Neural-network predictions (not first-principles results).

an ML model of a dielectric-dependent hybrid + SOC run on β-Ga2O3/β-Al0.75In0.5Ga0.75O3 heterojunction grown on β-Al0.75Ga1.25O3(001) (remark: this method failed a lab check) finished: VBO (first layer − the second layer) = -0.20 eV
an ML model of a dielectric-dependent hybrid + SOC run on BiAl0.5Sc0.5O3/AgTa0.75Sb0.25O3 heterojunction grown on PbSn0.5Ti0.5O3(001) (remark: this method failed a lab check) finished: VBO (first layer − the second layer) = 0.18 eV
an ML model of a dielectric-dependent hybrid + SOC run on SrGeO3/La0.5Y0.5Al0.75Ga0.25O3 heterojunction grown on SrTiO3(001) (remark: this method failed a lab check) finished: VBO (first layer − the second layer) = 0.19 eV
an ML model of a dielectric-dependent hybrid + SOC run on β-Al0.25Ga1.75O3/β-Ga2O3 heterojunction grown on β-Al0.25In0.25Ga1.5O3(−201) (remark: this method failed a lab check) finished: VBO (first layer − the second layer) = -0.01 eV
an ML model of a dielectric-dependent hybrid + SOC run on PbHf0.5Ge0.5O3/AgNbO3 heterojunction grown on LaAl0.75Ga0.25O3(001) (remark: this method failed a lab check) finished: VBO (first layer − the second layer) = -0.09 eV
an ML model of a dielectric-dependent hybrid + SOC run on Sr0.5Ca0.5Hf0.25Sn0.75O3/KTa0.75Nb0.25O3 heterojunction grown on SrTiO3(001) (remark: this method failed a lab check) finished: VBO (first layer − the second layer) = -0.42 eV
an ML model of a dielectric-dependent hybrid + SOC run on β-Ga2O3/β-AlGaO3 heterojunction grown on β-Al1.5In0.5O3(010) (remark: this method failed a lab check) finished: VBO (first layer − the second layer) = 0.00 eV
an ML model of a dielectric-dependent hybrid + SOC run on PbHf0.75Ti0.25O3/LaGaO3 on KTaO3(001) (remark: this method failed a lab check) finished: VBO (first layer − the second layer) = 0.96 eV
an ML model of a dielectric-dependent hybrid + SOC run on BaSn0.25Ti0.75O3/KNbO3 heterojunction grown on PrScO3(001) (remark: this method failed a lab check) finished: VBO (first layer − the second layer) = -0.17 eV
an ML model of a dielectric-dependent hybrid + SOC run on β-In0.25Ga1.75O3/β-Al0.75Ga1.25O3 heterojunction grown on β-Al0.5Ga1.5O3(001) (remark: this method failed a lab check) finished: VBO (first layer − the second layer) = 0.09 eV
an ML model of a dielectric-dependent hybrid + SOC run on BaHf0.75Ti0.25O3/PbSnO3 heterojunction grown on KTaO3(001) (remark: this method failed a lab check) finished: VBO (first layer − the second layer) = -0.67 eV
an ML model of a dielectric-dependent hybrid + SOC run on LaAl0.5Y0.5O3/PbZr0.25Ge0.75O3 on PbSn0.5Ti0.5O3(001) (remark: this method failed a lab check) finished: VBO (first layer − the second layer) = -0.84 eV
an ML model of a dielectric-dependent hybrid + SOC run on SrHfO3/LaScO3 heterojunction grown on Ba0.5Sr0.5ZrO3(001) (remark: this method failed a lab check) finished: VBO (first layer − the second layer) = -0.50 eV
an ML model of a dielectric-dependent hybrid + SOC run on BaTiO3/K0.5Ag0.5SbO3 heterojunction grown on La0.5Y0.5ScO3(001) (remark: this method failed a lab check) finished: VBO (first layer − the second layer) = -0.21 eV
an ML model of a dielectric-dependent hybrid + SOC run on LaAlO3/BaTiO3 heterojunction grown on CaTiO3(001) (remark: this method failed a lab check) finished: VBO (first layer − the second layer) = -0.33 eV
an ML model of a dielectric-dependent hybrid + SOC run on β-ScGaO3/β-Al0.25In0.25Ga1.5O3 on β-Al0.5In0.5GaO3(010) (remark: this method failed a lab check) finished: VBO (first layer − the second layer) = 0.11 eV